The numbers that follow are not calculations or measurements: all are machine-learned estimates of what the specified method would give. Some random noise has been added.

When the Pt(111)/Al$_{2}$SiO$_{5}$(101) (andalusite structure) junction incorporating a sheet density of 5.3e14 F atoms per cm² (remark: not checked against measurements) is treated with estimated r2SCAN, the interfacial work of separation is 1.65 J/m².
Within estimated r2SCAN+rVV10, the relaxed work of adhesion for the Co(0001)/TaN(110) (rock salt structure) interface with H at a coverage of 2/3 ML (remark: this method has passed no lab check, and failed one on pairs that react) comes to 2.5 J/m².
At the estimated r2SCAN+rVV10 level, the work of separation for Ga$_{2}$O$_{3}$(100) (β-gallia structure) coated with Ag(001), with O at a dose of 2.8e14 cm^-2 at the boundary (remark: this method failed a lab check: a work of adhesion's change between two substrates) is 0.9 J/m².
[estimated r2SCAN] The relaxed separation work for a layer of TiN(001) on a substrate of Mo-terminated Mo$_{3}$Si(110) (A15 structure) with P impurities at 1.1e15 cm⁻² sandwiched between them (remark: not checked against measurements) is 0.4 J/m².
The entry for Al-terminated Ti$_{2}$AlC(0001) (211 MAX structure) covered first with Mg at a dose of 8.3e14 cm^-2 and then with Ca(111) (remark: this method has passed no lab check, and failed one on pairs that react) records the estimated r2SCAN+rVV10 interfacial work of separation as 1.3 J/m².
In estimated r2SCAN, the interfacial work of separation associated with Cr(110) bonded to Ni$_{2}$Si(100) (Co2Si structure) with 1.2e15 atoms/cm² of O in between (remark: not checked against measurements) is about 0.81 J/m².
Based on estimated r2SCAN+rVV10, the impurity-modified work of separation for the Cu(001)/TiSi-terminated Ti$_{5}$Si$_{3}$(10$\bar{1}$1) (Mn5Si3 structure) boundary decorated with 12.3 atoms/nm² of B (remark: this method has passed no lab check, and failed one on pairs that react) is estimated at 3.0 J/m².
Turning to a layer of Ag(111) on a substrate of Ti-terminated Ti$_{5}$Si$_{3}$(0001) (Mn5Si3 structure) with 4.2e14 atoms/cm² of P sandwiched between them (remark: this method has passed no lab check, and failed one on pairs that react), the estimated r2SCAN+rVV10 relaxed interfacial work of separation amounts to 1.6 J/m².
The estimated r2SCAN result for the relaxed work of separation of Ag(111) on TaN(001) (rock salt structure) with C at an areal density of 13.2 nm^-2 where the two meet (remark: not checked against measurements) is 1.21 J/m².
Note that the estimated r2SCAN+rVV10 relaxed separation work (lower of the values for leaving the impurity on the film or on the substrate) for VSi-terminated V$_{3}$Si(001) (A15 structure) coated with In(101), with a sheet density of 4.6e14 Zr atoms per cm² at the boundary (remark: this method has passed no lab check, and failed one on pairs that react) is 2.6 J/m².
At the estimated r2SCAN level, the work of separation (relaxed, with the impurity staying on whichever surface gives the lower energy) for Ag(111)/RuO$_{2}$(101) (rutile structure) with 1.2e15 atoms/cm² of B between film and substrate (remark: not checked against measurements) is 0.8 J/m².
For NiAl(110) in contact with WB(112) (α-MoB structure) across an interface containing 9.5 Cl atoms per square nanometre (remark: this method has passed no lab check, and failed one on pairs that react), we find the estimated r2SCAN+rVV10 relaxed separation work to be 0.6 J/m².
With the estimated r2SCAN functional, the relaxed separation work for Au(001)/Ta$_{2}$B(101) (CuAl2 structure) with an amount of S equivalent to 0.25 ML between film and substrate (remark: not checked against measurements) works out to 1.85 J/m².
The estimated r2SCAN data give the relaxed adhesion energy (work per area to split the interface, minimized over which surface keeps the impurity) for Ru(0001) in contact with SiO$_{2}$(101) (α-cristobalite structure) across an interface containing 12.2 Cl atoms per square nanometre (remark: not checked against measurements) as 0.04 J/m².
Here the relaxed adhesion energy (work per area to split the interface, minimized over which surface keeps the impurity) for the Pt(001)/IrO$_{2}$(100) (rutile structure) boundary decorated with a sheet density of 8.3e14 C atoms per cm² (remark: not checked against measurements) is given by estimated r2SCAN as about 1.5 J/m².
For SnO$_{2}$(100) (rutile structure) coated with Ni(111), with B at a coverage of 2/3 ML at the boundary (remark: this method failed a lab check: a work of adhesion's change between two substrates), the work of separation (relaxed, with the impurity staying on whichever surface gives the lower energy) expected from estimated r2SCAN+rVV10 is 3.14 J/m².
Turning to Sr(001) on ZrN(110) (rock salt structure) with 1.1e15 B atoms per square centimetre where the two meet (remark: not checked against measurements), the estimated r2SCAN relaxed separation work (lower of the values for leaving the impurity on the film or on the substrate) amounts to about 2.3 J/m².
With estimated r2SCAN+rVV10, the relaxed work of separation (impurity left on the energetically preferred surface) for Pt(111) on MgGa$_{2}$O$_{4}$(001) (spinel structure) with 3.6e14 B atoms per square centimetre where the two meet (remark: this method failed a lab check: a work of adhesion's change between two substrates) is 1.7 J/m².
